Values estimated by a neural network for possibly hypothetical materials

Crystal  Space group  Functional  Remark  Result
La3RuPt2  Pnma  ML-r2SCAN  -  plasma frequency 1.85 eV
PdSi(011) covered by TiN(001)  -  ML-r2SCAN+rVV10  this method failed a lab check  work of separation 1.56 J/m²
Cd4 Mg4 S9  #82  ML-r2SCAN, quasi-harmonic to first order  -  mean linear thermal expansion at 300 K by r2SCAN 4.8 10⁻⁶/K
Pa1 Se4 Zr1  #12  ML-r2SCAN+rVV10  -  estimated band gap 0.00 eV